{"compound": "Ag2Bi2Sb16Te5S2", "space_group": "P4/mmm", "method": "ML-r2SCAN+rVV10", "formation energy with SOC [eV atom⁻¹]": 0.0}
{"compound": "Mn3Sb(VSe4)4", "space_group": "Cm", "method": "ML-r2SCAN+U", "formation energy with SOC [eV atom⁻¹]": -0.7}
{"compound": "tetragonal LaTiNi", "space_group": "P4/nmm, no. 129", "method": "ML-DFT (r2SCAN)", "formation energy with SOC [eV atom⁻¹]": -0.3}
{"compound": "hexagonal La15In3Sn9Se3S4", "space_group": "P63/mcm, no. 193", "method": "ML-DFT (r2SCAN)", "formation energy with SOC [eV atom⁻¹]": -1.5}
{"compound": "tetragonal CaMgPdSn2", "space_group": "P4/nmm, no. 129", "method": "ML-DFT (r2SCAN)", "formation energy with SOC [eV atom⁻¹]": -0.6}
{"compound": "tetragonal V5WGe2", "space_group": "P-4m2, no. 115", "method": "ML-DFT (r2SCAN)", "formation energy with SOC [eV atom⁻¹]": -0.3}
{"compound": "monoclinic Ba3NiGa", "space_group": "P21/m, no. 11", "method": "ML-r2SCAN+rVV10", "formation energy with SOC [eV atom⁻¹]": -0.2}
{"compound": "tetragonal Y2FeMn3P4", "space_group": "P-4m2, no. 115", "method": "ML-DFT (r2SCAN)", "formation energy with SOC [eV atom⁻¹]": -1.0}